## zirconia with a crystalline HfW metal gate, with 4.5 interfacial O atoms per nm²
ML-r2SCAN meta-GGA results
remark: a learned potential made the glass; this method failed a lab check
effective work function: 3.68 eV

## ScCuO2 [R-3m]
ML-r2SCAN meta-GGA results
static k value: 12.5

## CeTiN2Te [P2_1/m]
ML-HSE06 hybrid DFT results
predicted bandgap: 0.96 eV

## (110) K3Ge2Au3Se2S5 surface [Cmc2_1], from the bulk band edges
ML-r2SCAN+rVV10 results
valence band maximum below the vacuum level: 4.77 eV

## silica with a crystalline Ta3TiN4 metal gate
ML-r2SCAN meta-GGA results
remark: a learned potential made the glass
work of separation W_sep without relaxation: 0.43 J/m2

## interface between rhodium(111) and Mo-terminated molybdenum monocarbide (0001)
ML-r2SCAN+rVV10 results
remark: this method failed a lab check
work of interfacial separation per unit area: 5.68 J/m2

## amorphous 74SnO2-20ZrO2-6GeO2 (mol%)
ML-r2SCAN meta-GGA results
remark: a learned potential made the glass
total dielectric constant (electronic + ionic): 15.5

## interface between indium(101) and Ti-terminated Ti2AlC(0001)
ML-r2SCAN+rVV10 results
remark: this method failed a lab check
work of interfacial separation per unit area: 3.15 J/m2